Output of a DFT surrogate.

formula & symmetry & system & functional & remark & result \\
\hline
Ti with K in solid solution (600 K) & - & - & ML-r2SCAN & - & free energy of segregation to grain boundaries -0.5 eV \\
Al$_{0.5}$Ga$_{0.5}$As$_{0.875}$Sb$_{0.125}$/In$_{0.0625}$Ga$_{0.9375}$As$_{0.0625}$P$_{0.9375}$, coherently strained to (110)-oriented GaAs & - & - & ML-HSE06+SOC & this method failed a lab check & electron barrier from the first layer into the second -0.1 eV \\
amorphous SiO$_{1.13}$N$_{0.58}$ & - & - & ML-r2SCAN+rVV10 & a learned potential made the glass & density 2.6 g/cm³ \\
W with As in solid solution (800 K) & - & - & ML-r2SCAN & - & free energy of segregation to grain boundaries -1.8 eV \\
SnTe(111) (Fm$\bar{3}$m)/Si(111) (Fd$\bar{3}$m) heterostructure, lattice match 2 & - & - & ML-r2SCAN+rVV10 with HSE06 band edges & - & valence offset (film less substrate) 0.6 eV \\
NaCaRhH$_6$ & #216 & - & ML-r2SCAN & - & predicted band gap 3.4 eV \\
V$_6$Hg$_{23}$N & #225 & - & ML-r2SCAN & - & formation energy 0.0 eV/atom \\
Ga$_5$AgTe$_2$Se$_6$ & #148 & - & ML-r2SCAN & - & formation energy -0.5 eV/atom \\
La2(SeO3)3 & Pnma & Pd on O's site & ML-r2SCAN with HSE06 band edges & further charges may be stable & transition level above valence band (+1/0) 2.2 eV \\
ThIr$_5$(0001) (P6/mmm) on top of CoAl$_2$O$_4$(110) (Fd$\bar{3}$m) & - & - & ML-r2SCAN+rVV10 & this method failed a lab check & work of separation 2.2 J/m² \\
LiCu$_2$Al & #123 & - & ML-r2SCAN & - & plasma frequency 8.1 eV \\
NbPdTe$_4$ bilayer & - & - & ML-r2SCAN+rVV10 & this method failed a lab check & work of separation 0.39 J/m² \\
MgAl2O4 & Fd-3m & F on O's site & ML-r2SCAN with HSE06 band edges & further charges may be stable & transition level above valence band (+1/0) 6.7 eV \\
ordered Sr$_{0.125}$Ca$_{0.875}$CeReH$_6$ & #216 & - & ML-r2SCAN & - & static dielectric constant 18 \\
ZnIrTe$_4$(201) slab & #14 & - & ML-r2SCAN+rVV10 & - & work function 4.9 eV \\
P6/mmm VB2(10-11) on Fm-3m Mg2Ge(111) & - & - & ML-r2SCAN+rVV10 & this method failed a lab check & work of separation 1.3 J/m² \\
amorphous Ga64Al36 oxide & - & - & ML-r2SCAN+rVV10 & a learned potential made the glass & Young's modulus 129 GPa \\
MgIrCl$_6$(001) slab & #5 & - & ML-r2SCAN & - & work function 6.8 eV \\
ordered BeGeAs$_{1.5}$P$_{0.5}$ & #5 & Ga on the Ge site, in the growth that favours it most & ML-r2SCAN with HSE06 band edges & further charges may be stable & formation energy with Fermi level in mid gap -0.1 eV \\
MgZrIrIn & #216 & In monovacancy & ML-DD-RSH-CAM & further charges may be stable & transition level above valence band (0/-1) 0.0 eV \\
Y6C2TeSe3 & Cm & - & ML-r2SCAN & - & predicted band gap 0.0 eV \\
β-(Al$_{0.375}$Ga$_{0.625}$)$_2$O$_3$/β-(Al$_{0.75}$Ga$_{0.25}$)$_2$O$_3$, coherently strained to ($\bar{2}$01)-oriented β-Al$_{1.5}$In$_{0.25}$Ga$_{0.25}$O$_3$ & - & - & an ML model of a dielectric-dependent hybrid+SOC & this method failed a lab check & electron barrier from the first layer into the second 0.7 eV \\
Sn2GaS & P63/mmc & (0001) surface & ML-r2SCAN+rVV10 & - & work function 4.6 eV \\
I-42d SiO2(101) on R-3 ZnSnF6(01-12) & - & - & ML-r2SCAN+rVV10 with HSE06 band edges & - & valence offset (film less substrate) 1.0 eV \\
amorphous GeO$_2$–ZrO$_2$–MgO (73 mol% GeO$_2$, 20 mol% ZrO$_2$, 7 mol% MgO) & - & - & an ML model of a learned potential & - & density 3.7 g/cm³ \\
1L-BiOBr/NbS$_2$ & - & - & ML-r2SCAN+rVV10 with HSE06 band edges & this method failed a lab check & electron barrier 1.4 eV \\
ZnGa10Te6P10 & C2/c & - & ML-r2SCAN+rVV10 & - & formation energy -0.4 eV/atom \\
MgZrAs$_2$Se$_6$ & #166 & - & ML-r2SCAN+rVV10 & - & shear modulus 21 GPa \\
HfCuAs3Pd2I & Amm2 & - & ML-HSE06 & - & predicted band gap 0.0 eV \\
1L-Sb$_2$Te$_3$/Zn(0001) & - & - & ML-r2SCAN+rVV10 & - & unrelaxed work of separation 0.5 J/m² \\
Pr2Zr2O7 & Fd-3m & - & ML-r2SCAN & - & formation energy -3.8 eV/atom \\
SrMg$_2$P$_2$ & #164 & - & ML-r2SCAN & without LO-TO splitting & highest zone-center phonon 322 cm-1 \\